Within ML-r²SCAN, Sr2CuAs2 [C2/m] is found to have a dielectric loss factor ε″ at 633 nm wavelength of 10.6.

Within ML-r²SCAN, Sc4V2AuPb [R-3m] is found to have a dielectric loss factor ε″ at 633 nm wavelength of 18.1.

Nb2Pd4AuSi3 [C2/c] was studied in ML-r²SCAN, where its dielectric loss factor ε″ at 633 nm wavelength equals 21.5.

LaRhPdGa2 [P4/nmm] was studied in ML-r²SCAN, where its dielectric loss factor ε″ at 633 nm wavelength equals 16.4.